## LiSO4Cl in C2/m, monoclinic
ML-DFT-r2SCAN results
effective mass of a hole (m*h): 6.2 mₑ

## Be2MgPo3 in Cc, monoclinic
ML-DFT-r2SCAN results
effective mass of a hole (m*h): 0.47 mₑ

## Cu5V2TiO9 in Cc, monoclinic
ML-DFT-r2SCAN results
effective mass of a hole (m*h): 8.5 mₑ

## Tl3Sc3Te4Se2 in R-3m, rhombohedral
ML-r2SCAN+rVV10 results
effective mass of a hole (m*h): 0.243 mₑ

## FeMn2F9 in P1, triclinic
ML-r2SCAN+U results
effective mass of a hole (m*h): 2.17 mₑ

## Bi2BaS4 in R-3m, rhombohedral
ML-r2SCAN+rVV10 results
effective mass of a hole (m*h): 1.00 mₑ

## Zn3SiS2F6 in C2
ML-DFT-r2SCAN results
effective mass of a hole (m*h): 2.39 mₑ

## C19H17ClO in P21, monoclinic
ML-r2SCAN+rVV10 results
effective mass of a hole (m*h): 9.8 mₑ

## Rb16As4SeS in P-3m1, trigonal
ML-r2SCAN+rVV10 results
effective mass of a hole (m*h): 4.7 mₑ

## FeAsTe in Pbca
ML-r2SCAN+rVV10, averaged at 300 K results
mean hole effective mass mh*: 2.79 mₑ

## SrAs2F12 in P-1
ML-r2SCAN+rVV10 results
effective mass of a hole (m*h): 21.5 mₑ

## CuGa3Si5C3N6 in P-6m2, hexagonal
ML-DFT-r2SCAN results
effective mass of a hole (m*h): 1.25 mₑ